Surrogate-model predictions

Fm3̄m LaS(100) on I4/m Ba₂CaWO₆(112); estimated r2SCAN+rVV10 (remark: this method failed a lab check: work of separation); interfacial work of separation: 1.3 J/m^2
P63mc CdSe(11-20) on P63/m AcCl3(10-10); estimated r2SCAN+rVV10; interfacial work of separation: 0.27 J/m^2
P6₃/mmc Ru(101̄0) on P3̄1m CaSb₂O₆(112̄0); estimated r2SCAN+rVV10 (remark: this method failed a lab check: work of separation); interfacial work of separation: 2.78 J/m^2
P63/mmc Ti2InN(0001) on Pna21 ZnGeN2(100); estimated r2SCAN+rVV10 (remark: this method failed a lab check: work of separation); interfacial work of separation: 4.12 J/m^2
F4̄3m LiAlGe(110) on Fm3̄m NaBr(110); estimated r2SCAN+rVV10; interfacial work of separation: 0.66 J/m^2
Imm2 Cu2SnTe3(010) on P4/mbm Nb3Si2(110); estimated r2SCAN+rVV10; interfacial work of separation: 2.41 J/m^2
P2/c ScTaO₄(010) on R3̄c InBO₃(101̄4); estimated r2SCAN+rVV10; interfacial work of separation: 1.02 J/m^2
P4̄m2 AlGaAs₂(112) [zincblende (110)] on P2₁3 RuSi(110); estimated r2SCAN+rVV10; interfacial work of separation: 2 J/m^2
Pm3̄m PaIr₃(100) on Pm3̄m HfRu(110); estimated r2SCAN+rVV10; interfacial work of separation: 5.02 J/m^2
P4/mmm TiAl(101) on R-3m KNdS2(10-11); estimated r2SCAN+rVV10 (remark: this method failed a lab check: work of separation); interfacial work of separation: 1.03 J/m^2
Pm3̄m NdZn(100) on P6/mmm YCu₅(0001); estimated r2SCAN+rVV10; interfacial work of separation: 2.69 J/m^2
Fm3̄m Ir₂P(111) on Cmcm BaPd(010); estimated r2SCAN+rVV10; interfacial work of separation: 1.79 J/m^2
Pm3̄m LaSn₃(100) on Pm3̄n Nb₃Sn(100); estimated r2SCAN+rVV10; interfacial work of separation: 2.67 J/m^2
I4₁/amd Mo₂N(001) on P3̄m1 Zr₅Te₆(101̄1); estimated r2SCAN+rVV10; interfacial work of separation: 1.43 J/m^2
Pm3̄m YbPd(110) on P6₃/mmc Ru(0001); estimated r2SCAN+rVV10; interfacial work of separation: 3.15 J/m^2
P3̄m1 TiTe₂(0001) on R3̄m RbHoSe₂(0001); estimated r2SCAN+rVV10 (remark: this method failed a lab check: work of separation); interfacial work of separation: 0.26 J/m^2
Fm-3m Ir(111) on Fm-3m Rh2P(100); estimated r2SCAN+rVV10; interfacial work of separation: 4.92 J/m^2
Pd₂Si(101̄1) covered by Nb(110); estimated r2SCAN+rVV10 (remark: this method has passed no lab check, and failed one on pairs that react); interfacial work of separation: 3.46 J/m^2
Pnma GdAlO₃(100) on Fm3̄m CaF₂(110); estimated r2SCAN+rVV10; interfacial work of separation: 1.69 J/m^2
Pm3̄m TmIn₃(111) on Pm3̄n V₃Si(111); estimated r2SCAN+rVV10; interfacial work of separation: 3.12 J/m^2
P4/mmm MnPt(110) on P4₂/mnm GeO₂(110); estimated r2SCAN+rVV10 (remark: this method failed a lab check: work of separation); interfacial work of separation: 1.31 J/m^2
P6₃/mmc RhTe(101̄0) on Fd3̄m Ge(111); estimated r2SCAN+rVV10 (remark: this method failed a lab check: work of separation); interfacial work of separation: 1.17 J/m^2
Pnma PdGe(101) on Cmcm HfSi₂(021); estimated r2SCAN+rVV10; interfacial work of separation: 2.42 J/m^2
P2₁ Te₂O₅(100) on P6₃/mmc Sc₂O₂S(0001); estimated r2SCAN+rVV10; interfacial work of separation: 0.65 J/m^2